Task: estimate the ML-RPBE result for the (10-1) surface of KTaOBr4 [C2].
Answer: RPBE adsorption energy of N 2.52 eV

Q: What does ML-RPBE give for the In4 La3 Mg4 (1 0 1) surface [Immm]?
A: The RPBE adsorption energy of H is -0.56 eV.

Task: estimate the ML-RPBE result for the Ag2 Pb1 Sm1 (1 1 0) surface [Fm-3m].
Answer: RPBE adsorption energy of C 3.10 eV

Q: What does an ML model of the study of adsorption in HSE06 (starting from r2SCAN's structures) give for the Ga4 La1 Si3 (0 0 1) surface [Imm2]?
A: The adsorption energy E_ads of CH3 calculated with the HSE06 hybrid functional is 0.45 eV.

Task: estimate the ML-RPBE result for the Ag2 Pt1 Sn3 Zn8 Zr18 (20-23) surface [P-6m2].
Answer: RPBE adsorption energy of H -1.06 eV

Q: What does ML-RPBE give for the H7 Li1 Mg2 Ru1 (10-11) surface [P6_3/mmc]?
A: The RPBE adsorption energy of H is 0.53 eV.

Task: estimate the ML-RPBE result for the Al2 Ba1 Ge1 O6 (0 0 1) surface [C2/c].
Answer: RPBE adsorption energy of H 1.21 eV

Task: estimate the ML-r2SCAN result for the (110) surface of Ba2VO4 [Imma].
Answer: hydrogen adsorption energy calculated with the r²SCAN functional -0.45 eV